Rough figures, taken from calculations and perturbed at random.

If you need the binding energy (positive if they attract) (Ca_Al(0) + Ti_Al(+1) → Ca_Al–Ti_Al(+1)) for the calcium–titanium complex (Ca_Al–Ti_Al) in alpha-Al2O3 (R-3c, No. 167), approximate PBE0 gives 0.52 eV.
The approximate r2SCAN functional places the binding energy (positive if they attract) (Sn_In(+1) + Zn_In(-1) → Sn_In–Zn_In(0)) for the tin–zinc complex (Sn_In–Zn_In) in indium phosphide InP at 0.1 eV.
The approximate HSE06 value of the binding energy (positive if they attract) (Fermi level at the conduction band's bottom) for Mg on Hf's site next to Ta on Hf's site in HfO2 (Pca21) (remark: some electrons of Mg_Hf–Ta_Hf(-7) may be the host's own; Mg_Hf–Ta_Hf(-7) may not be converged; some electrons of Ta_Hf(-5) may be the host's own; Ta_Hf(-5) may not be converged) is about -1.34 eV.
In approximate HSE06, the binding energy (positive if they attract) (Hf_Si(0) + N_O(+1) + 3 h⁺ → Hf_Si–N_O(+4)) associated with the hafnium–nitrogen complex (Hf_Si–N_O) in alpha-quartz SiO2 (remark: the host may rearrange around Hf_Si–N_O(+4); Hf_Si–N_O(+4) may not be converged) is 1.42 eV.
Within the approximate HSE06 approximation, the binding energy (positive if they attract) (Fermi level at the conduction band's bottom) for Be on Si's site next to Ga on Si's site in 4H-SiC (P63mc) takes the value about -0.73 eV.
For the magnesium–silicon complex (Mg_Hf–Si_Hf) in hafnium zirconium oxide HfZrO4 (Pc, No. 7, ordered alloy structure) (remark: the host may rearrange around Mg_Hf–Si_Hf(0)), approximate PBE0 gives the binding energy (positive if they attract) (Mg_Hf(-1) + Si_Hf(+1) → Mg_Hf–Si_Hf(0)) as 1.97 eV.
Based on approximate PBE0, the binding energy (positive if they attract) (Li_Zn(-1) + W_In(+1) → Li_Zn–W_In(0)) for Li on Zn's site next to W on In's site in InGaZnO4 (P2/m, an ordered alloy) is estimated at about 0.26 eV.
With exchange and correlation described by approximate HSE06, the binding energy (positive if they attract) (C_O(+2) + S_O(+1) → C_O–S_O(+3)) for C on O's site next to S on O's site in alpha-quartz SiO2 (P3221) (remark: C_O–S_O(+3) may not be converged) is 0.4 eV.
In approximate HSE06, the binding energy (positive if they attract) (La_Zr(-1) + La_Zr(-1) → La_Zr–La_Zr(-2)) associated with La on Zr's site next to La on Zr's site in monoclinic ZrO2 (P21/c) is about -0.11 eV.
Approximate HSE06 puts the binding energy (positive if they attract) (v_W(-1) + v_W(-1) → v_W–v_W(-2)) for the vacancy–vacancy complex (V_W–V_W) in 2H-WSe2 at about 1.96 eV.
The predicted binding energy (positive if they attract) (Fermi level at the conduction band's bottom) for the arsenic–antimony complex (As_Ge–Sb_Ge) in rutile GeO2, using approximate HSE06, is about 0.6 eV.
Next is P on Si's site next to Si on N's site in beta-Si3N4 (P63/m) (remark: some electrons of P_Si–Si_N(-3) may be the host's own; P_Si–Si_N can rearrange into a lower defect), where approximate PBE0 puts the binding energy (positive if they attract) (P_Si(-2) + Si_N(-1) → P_Si–Si_N(-3)) at 2.8 eV.
